A fitted model's guesses for possibly hypothetical materials (not simulated directly).

Calculations on monoclinic CsNdPdO3 in C2/m, monoclinic with ML-DFT-r2SCAN yield a zero-point vibrational energy (ZPVE) of 46.3 meV atom⁻¹.

Calculations on monoclinic Hf2O(AsO4)2 in C2/m, monoclinic with ML-DFT-r2SCAN yield a zero-point vibrational energy (ZPVE) of 74.7 meV atom⁻¹.

Calculations on orthorhombic MnPdRhS4 in Imma, orthorhombic with ML-r2SCAN+rVV10 yield a zero-point vibrational energy (ZPVE) of 42.5 meV atom⁻¹.

With ML-DFT-r2SCAN, we obtain for orthorhombic ZnFeC2 in Pna21, orthorhombic a zero-point vibrational energy (ZPVE) of 80 meV atom⁻¹.